Estimated by a model fitted to DFT

{"compound": "4H-silicon carbide", "system": "Sb dopant on a Si site paired with a Ga dopant on a C site", "method": "surrogate HSE06", "binding energy (positive if they attract) (Ga_C(-1) + Sb_Si(+1) → Ga_C–Sb_Si(0)) [eV]": 0.62}
{"compound": "B1 magnesia", "system": "interstitial Co paired with a Br dopant on an O site", "method": "ML-predicted HSE06", "binding energy (positive if they attract) (Br_O(+1) + Co_i(-1) → Br_O–Co_i(0)) [eV]": 1.03}
{"compound": "zinc-blende gallium(III) arsenide", "space_group": "F-43m", "system": "Mg dopant on a Ga site paired with a Mg dopant on a Ga site", "method": "ML-predicted HSE06", "remark": "shallow levels aren't counted", "transition level above valence band (-1/-2) [eV]": 0.27}
{"compound": "wurtzite aluminum nitride", "system": "interstitial N paired with a C dopant on a N site", "method": "surrogate HSE06", "remark": "shallow levels aren't counted", "transition level above valence band (+2/+1) [eV]": 1.57}